Estimates, from a fitted model

# ML-estimated ion-clamped dielectric constant; ML-estimated forbidden gap [electron volts]; ML-estimated hardness [GPa]
NaAlS$_2$: 3.83, 4.34, 1.59
AlNa$_4$O$_8$SbSi: 2.64, 4.54, 4.90
Ge3MgNb2O9: 4.57, 2.89, 7.6
K$_3$Ge$_2$I$_3$O$_{13}$: 3.16, 4.07, 2.79
Fe$_{0.55}$Cu$_{0.45}$Cr$_2$S$_4$: 11.5, 0.71, 3.96
Ca$_8$As$_4$H$_2$O (I4/mmm): 7.1, 1.59, 4.10
SnV4S8: 12.7, 0.24, 4.68
Cr0.3Mn0.7S: 8.2, 1.50, 2.53
Er$_{0.9}$Ca$_{0.1}$MnO$_3$: 5.2, 1.39, 13.9
Cs2CdGeS1.06Se2.94 (I-4): 4.40, 2.62, 1.25
NaH0.15I0.85: 3.20, 4.74, 0.399
BeMoS4: 5.9, 2.06, 2.52
Pb$_3$FeV$_{1.92}$Bi$_{0.08}$O$_9$: 5.7, 1.85, 3.54
SrHfCBrN$_3$: 4.18, 3.54, 4.19
Ag0.75Cs0.25Cl: 3.22, 3.48, 0.293
Al$_{0.78}$In$_{0.22}$N: 4.55, 4.13, 14.0